Estimated by a model fitted to DFT

| Crystal | Symmetry | System | Theory | Result |
|---|---|---|---|---|
| wurtzite AlN | - | Zn on Al's site next to interstitial Na | ML-predicted HSE06 | binding energy in the neutral charge state 5.56 eV |
| zinc-blende SiGe | F-43m | substitutional Zr on the Si site with a single Au atom replacing Ge as its nearest neighbour, an ordered alloy | ML-HSE06 | Fermi-level-dependent binding energy at the valence band's top 0.6 eV |
| monoclinic ZrO2 | P21/c | one P atom in place of a host Zr atom immediately neighbouring substitutional Ge on the Zr site | ML-estimated HSE06 | binding energy with the Fermi level at mid-gap 0.65 eV |
| h-BN | - | Sn at the B position neighboring a vanadium interstitial | ML-predicted DFT-HSE06 | binding energy (positive if they attract) (Sn_B(-1) + vanadium_i(+1) → Sn_B–vanadium_i(0)) 2.59 eV |
| bixbyite In2O3 | - | one I atom in place of a host O atom next to Mn at an interstitial site | ML-estimated HSE06 | stabilization energy of the pair in I_O(+1) + Mn_i(+3) → I_O–Mn_i(+4) -1.11 eV |
| β-Ga2O3 | - | calcium at a gallium site next to tantalum at a gallium site | ML-HSE06 | complex binding energy, Ca_Ga(0) + Ta_Ga(+2) → Ca_Ga–Ta_Ga(+2) 0.47 eV |
| 3C-SiC | - | Al on Si's site next to Al on Si's site | ML-HSE06 | pair binding energy for a Fermi level at mid-gap -0.52 eV |
| HfZrO4 | Pc | Hf on Zr's site next to a vacancy of O, an ordered alloy | surrogate HSE06 | binding energy with the Fermi level at mid-gap 0.09 eV |
| β-Si3N4 | - | C on N's site next to Ca on Si's site | ML-estimated HSE06 | binding energy for C_N(-1) + Ca_Si(-2) → C_N–Ca_Si(-3) -1.94 eV |
| ZrSiO4 | I41/amd | one Ca atom in place of a host Si atom and substitutional Al on the Zr site on neighbouring sites | ML-HSE06 | charge-conserving binding energy for Al_Zr(-1) + Ca_Si(0) → Al_Zr–Ca_Si(-1) 1.4 eV |
| zinc-blende GaAs | - | N_As-P_Ga pair | ML-HSE06 | binding energy for E_F pinned at mid-gap 0.42 eV |
| bulk 2H-WS2 | - | nearest-neighbor pair of Te substituting for S and a Be_W substitution | ML-estimated HSE06 | reaction energy gain for Be_W(-1) + Te_S(0) → Be_W–Te_S(-1) 0.78 eV |